Within ML-DFT-HSE06, monoclinic Cl2I3LiSb2Se2 [C2/m] is found to have an estimated min. direct gap of 1.67 eV. orthorhombic MgSc2Te4 [Pnma] was studied in ML-r²SCAN+rVV10, where its estimated min. direct gap equals 0.99 eV. Within ML-DFT-r2SCAN, rhombohedral Ba3Na2O9Ta2 [R32] is found to have an estimated min. direct gap of 4.28 eV. SrSnO2 [P-4] was studied in ML-DFT-HSE06, where its estimated min. direct gap equals 2.24 eV.